Estimated by a model fitted to DFT

| Formula | System | Theory | Migration barrier [eV] |
|---|---|---|---|
| 3C-carborundum | interstitial W (Wᵢ) diffusion, q=+6 | estimated r²SCAN | 3.62 |
| hexagonal boron nitride | interstitial Co (Coᵢ) diffusion, q=0 | estimated HSE06 | 0.12 |